Machine-learning estimates, not calculations

YAG (Y₃Al₅O₁₂) in Ia3̄d, #230, interstitial Br (Brᵢ) diffusion, garnet, charge state +1 by surrogate DFT (r2SCAN) -> migration barrier 1.13 eV
monoclinic HfO2 in P21/c, In on Hf's site next to Na on Hf's site by ML-predicted hybrid DFT (HSE06) -> binding energy (positive if they attract) (In_Hf(-1) + Na_Hf(-1) → In_Hf–Na_Hf(-2)) 0.29 eV
monoclinic ZrO2 in P21/c, W on Zr's site next to interstitial Na by surrogate hybrid DFT (HSE06) -> binding energy (positive if they attract) (W_Zr(+2) + Na_i(+1) → W_Zr–Na_i(+3)) -0.11 eV
ruthenium (Ru) in P6₃/mmc, #194, vacancy-mediated Hf diffusion on the Ru sublattice, hcp by ML-DFT (r2SCAN) -> migration barrier 2.52 eV